Estimated by a model fitted to DFT

With surrogate r2SCAN, we obtain for diffusing Mg interstitials [0] in 4H-SiC a migration barrier of 1.96 eV. Calculations on Ti on interstitial sites, q = 0 in HfO2 (Pca21) (polar orthorhombic) with ML-estimated r2SCAN yield an energy barrier for diffusion (excluding formation) of 2.22 eV. With ML-predicted HSE06, we obtain for diffusing Ta interstitials, q = +2 in Al2O3 (θ-phase) a long-range migration barrier of 1.15 eV. Calculations on the -1 state of P atom at an interstitial site in wurtzite ZnO with estimated HSE06 yield a long-range migration barrier of 1.2 eV. Calculations on vanadium migration by the interstitial mechanism in SnO2 (P42/mnm) (rutile, charge +2) with ML-estimated r2SCAN meta-GGA yield a migration barrier of 0.97 eV. With ML-estimated r2SCAN, we obtain for W on Be moving with a neighbouring V_Be carrying total charge +2 in BeO (wurtzite) a migration barrier of 2.97 eV. Calculations on Hf substituting Y and migrating via a Y vacancy carrying total charge -2 in YOF (R-3m) (rhombohedral) with surrogate HSE06 yield a hopping barrier for long-range diffusion of 3.28 eV. With ML-estimated r2SCAN, we obtain for Pt interstitial with charge +2 in ZrSiO4 (zircon-type) a migration enthalpy of 1.06 eV. With ML-estimated r2SCAN, we obtain for migration of interstitial Mo in LaAlO3 (R-3c) (rhombohedral, charge +6) a migration enthalpy of 3.48 eV. With ML-r2SCAN, we obtain for As(Ni) diffusing via V(Ni) in NiSi2 (fluorite-type) a rate-limiting migration barrier of 3.16 eV. With ML-predicted r2SCAN, we obtain for Nb_i [0] in MgO (rock-salt) a rate-limiting migration barrier of 0.95 eV. With ML-estimated HSE06, we obtain for P interstitial in the +3 charge state in orthorhombic Si2N2O a migration energy of 1.37 eV. With estimated HSE06, we obtain for interstitial Ta in the +3 charge state in BAs (F-43m) (zinc-blende) a long-range migration barrier of 2.57 eV. Calculations on sodium migration by the vacancy mechanism in W (Im-3m) (bcc, on W's site, paired with a vacancy of W) with ML-r2SCAN yield a diffusion barrier of 2.01 eV. Calculations on mobile interstitial Si in charge state +1 in zinc-blende ZnTe with ML-estimated HSE06 yield a migration barrier of 0.62 eV. Calculations on interstitially diffusing P carrying total charge +1 in SrTiO3 (tetragonal) with surrogate HSE06 yield a rate-limiting migration barrier of 1.29 eV. With ML-r2SCAN, we obtain for N migration by the vacancy mechanism in NiSi (Pnma) (orthorhombic, on Ni's site, paired with a vacancy of Ni) a diffusion barrier of 2.2 eV. Calculations on Cu migration by the interstitial mechanism in C (Fd-3m) (diamond-cubic, charge -1) with ML-predicted r2SCAN yield a kinetic barrier to long-range diffusion of 1.51 eV. Calculations on N_As bound to a nearest-neighbour As vacancy carrying total charge -1 in zinc-blende AlAs with ML-HSE06 yield a kinetic barrier to long-range diffusion of 2.61 eV. With ML-r2SCAN, we obtain for vacancy-mediated Sc diffusion in ZrO2 (P42/nmc) (tetragonal, on Zr's site, paired with a vacancy of Zr, charge -5) a migration energy of 2.82 eV. Calculations on I(i) [+1] in bulk hexagonal BN with ML-predicted r2SCAN yield an energy barrier for diffusion (excluding formation) of 0.21 eV. Calculations on diffusing Pt interstitials in charge state +1 in Y2O3 (bixbyite) with ML-predicted r2SCAN yield a diffusion barrier of 1.12 eV. Calculations on interstitially diffusing Al, q = 0 in α-quartz SiO2 with ML-estimated HSE06 yield a migration barrier of 1.04 eV. Calculations on vacancy-assisted Nb on Ga sites (with V_Ga), q = -2 in β-Ga2O3 with ML-estimated r2SCAN yield a migration energy of 2.41 eV.